ML estimates (not first-principles results)

With ML-HSE06, we obtain for Co<sub>2</sub>MgSi (space group P4/mmm) an estimated energy band gap of 0.00 eV. With ML-r2SCAN, we obtain for MgAlO<sub>x</sub>N<sub>y</sub> glass (Mg:Al = 56:44, O:N = 61:39) (remark: a learned potential made the glass) an ε(0) of 10.2. With ML-r2SCAN+rVV10 with HSE06 band edges, we obtain for Ba(110) on GaN(10−10) (wurtzite structure) an electron injection barrier of 0.98 eV. With ML-r2SCAN, we obtain for Hf<sub>16</sub>Ni<sub>3</sub>P<sub>4</sub>Pd (space group P4mm) a Drude plasma frequency of 2.72 eV. Calculations on the Cd<sub>0.4375</sub>Zn<sub>0.5625</sub>Se/Cd<sub>0.5625</sub>Mg<sub>0.4375</sub>S<sub>0.3125</sub>Se<sub>0.6875</sub> heterojunction, (001) orientation, at the in-plane lattice constant of MgS<sub>0.5</sub>Se<sub>0.5</sub> with ML-HSE06+SOC (remark: this method failed a lab check) yield a VBO (Zn<sub>0.5625</sub>Cd<sub>0.4375</sub>Se relative to Cd<sub>0.5625</sub>Mg<sub>0.4375</sub>S<sub>0.3125</sub>Se<sub>0.6875</sub>) of 0.44 eV. Calculations on amorphous Zr42Sn25Zn18Se15 oxide with ML-r2SCAN (remark: a learned potential made the glass) yield an ε(0) of 16.9. Calculations on a NiFeSb<sub>6</sub>(0001) slab (space group R-3) with ML-r2SCAN yield a DFT-r2SCAN adsorption energy of atomic carbon of 3.68 eV. Calculations on the SrHf<sub>0.75</sub>Zr<sub>0.25</sub>O<sub>3</sub>/Ag<sub>0.5</sub>Na<sub>0.5</sub>TaO<sub>3</sub> heterojunction, (001) orientation, at the in-plane lattice constant of SrTiO<sub>3</sub> with an ML model of a dielectric-dependent hybrid+SOC (remark: this method failed a lab check) yield a CBO (Na<sub>0.5</sub>Ag<sub>0.5</sub>TaO<sub>3</sub> relative to SrZr<sub>0.25</sub>Hf<sub>0.75</sub>O<sub>3</sub>) of -1.87 eV. Calculations on a Li<sub>Cd</sub> center in ordered Cd<sub>0.5</sub>Zn<sub>0.5</sub>S (space group P-4m2) with ML-r2SCAN with HSE06 band edges (remark: further charges may be stable) yield a trap level E<sub>t</sub> − E<sub>v</sub> (0/−) of 0.25 eV. With ML-PBEsol, we obtain for CoFe<sub>15</sub>P<sub>64</sub> (space group C2) a compression modulus of 153 GPa. With ML-r2SCAN with HSE06 band edges, we obtain for an ErGa<sub>2</sub>/AlSb(001) stack (remark: this method failed a lab check; 4f levels left out) an electron injection barrier of 0.77 eV. Calculations on a CuBO<sub>2</sub>(1 0 0) slab (space group I-4) with ML-r2SCAN yield an E<sub>surf</sub> of 0.43 J/m². With ML-r2SCAN, we obtain for a BaS<sub>2</sub>O<sub>5</sub>(1 1 0) slab (space group Pbcn) (from the bulk band edges) a valence band maximum below the vacuum level of 6.39 eV. With ML-r2SCAN, we obtain for Pt and Mg on each other's sites in MgPt2P4 (space group Fddd) (charge: 0) an energy cost of swapping two nearby atoms of 2.11 eV. With ML-r2SCAN+rVV10, we obtain for a film of tetragonal ZnF<sub>2</sub>(100) on orthorhombic LaYO<sub>3</sub>(110) (remark: this method failed a lab check) an interfacial work of separation of 1.81 J/m². With ML-r2SCAN, we obtain for GaPt<sub>3</sub> (space group Pm-3m) a compression modulus of 239 GPa.